Note: every value here is a machine-learned estimate of the named method's result; none was calculated or measured. Some random noise has been added.

Method: estimated r2SCAN meta-GGA; property: segregation energy per atom (most stable interface position minus a position inside the semiconductor); structure: the C_i defect at the boundary between Si(001) and a film of amorphous Mg0.8Al0.2O1.1 (remark: an idealized interface; a learned potential made the glass); value: -0.41 eV.
In the estimated r2SCAN meta-GGA description of one Zn atom in an interstitial position sitting between the IrSn (relaxed from COD 1522618) film and the Si(001) surface (remark: an idealized interface), the bulk-to-interface transfer energy (dopant energy at the best interface site minus that in the semiconductor) is -2.0 eV.
Estimated r2SCAN meta-GGA predicts the segregation energy (best interface site versus semiconductor bulk, negative values favour pile-up) for one Mn atom in an interstitial position at the ErSb (rock salt)/Si(110) interface (remark: an idealized interface) to be about -1.71 eV.
The predicted segregation energy (dopant energy at the best interface site minus that inside the semiconductor) for C at an interstitial site located at the Ge(001)/Ta boundary (remark: an idealized interface), using estimated r2SCAN meta-GGA, is -6.1 eV.
Using estimated r2SCAN meta-GGA, we find that the segregation energy (negative when the best interface site is more stable than a site inside the semiconductor) for the NbNi3/Si(001) heterointerface hosting Al on the Si sublattice (remark: an idealized interface) is -1.37 eV.
Within the estimated r2SCAN meta-GGA approximation, the bulk-to-interface transfer energy (dopant energy at the best interface site minus that in the semiconductor) for Si on the Ge sublattice at the interface of Ge(110) with an overlayer of C49-TiSi2 (remark: an idealized interface) takes the value -0.2 eV.
Note that the estimated r2SCAN meta-GGA best-site segregation energy (interface minus semiconductor interior) for interstitial vanadium at the BaGe6/Si(001) interface (remark: an idealized interface) is -1.44 eV.
With exchange and correlation described by estimated r2SCAN meta-GGA, the segregation energy per atom (most stable interface position minus a position inside the semiconductor) for the YNi (relaxed from COD 2106095)/Si(001) interface with substitutional Te on the Si site (remark: an idealized interface) is about -1.8 eV.
For the segregation energy (energy change on moving the dopant from inside the semiconductor to its most stable interface site) for interstitial Au at the interface of Ge(001) with an overlayer of CoSi2 (fluorite type) (remark: an idealized interface), the estimated r2SCAN meta-GGA value is about -2.7 eV.
This section concerns an extra Ta atom between lattice sites at the Si(111) face beneath a layer of Ti3Ga (remark: an idealized interface), whose interfacial segregation energy (energy at the preferred interface site, taking the semiconductor interior as zero) in estimated r2SCAN meta-GGA is -3.6 eV.
At the estimated r2SCAN meta-GGA level, the interfacial segregation energy for an interface between CuZn and Si(111) containing an extra W atom between lattice sites (remark: an idealized interface) is -0.9 eV.
Estimated r2SCAN meta-GGA | the Zn_Ge substitutional defect at the buried interface of La2Ni3 (relaxed from COD 1540869)-covered Ge(110) (remark: an idealized interface) | segregation energy (negative when the best interface site is more stable than a site inside the semiconductor) | -0.7 eV
For reference, the estimated r2SCAN meta-GGA segregation energy for Bi on the Si sublattice placed at the NbPt2-on-Si(111) interface (remark: an idealized interface) is -1.0 eV.
For a system consisting of a single Ni interstitial located at the Si(001)/Rh2Sb boundary (remark: an idealized interface), the estimated r2SCAN meta-GGA interface segregation energy is -1.51 eV.
Our estimated r2SCAN meta-GGA estimate of the best-site segregation energy (interface minus semiconductor interior) for In occupying one Ge site at the interface that Ge(110) forms with CoSi2 (remark: an idealized interface) is -0.4 eV.
If estimated r2SCAN meta-GGA is used for the Nb_i defect at the junction of YPb3 (relaxed from COD 1522335) and Ge(001) (remark: an idealized interface), the resulting dopant segregation energy is about -2.2 eV.
What does estimated r2SCAN meta-GGA give for the segregation energy per dopant atom of an interface between Ta2Co (relaxed from COD 1524529) and Si(001) containing Bi occupying one Si site (remark: an idealized interface)? -0.9 eV.
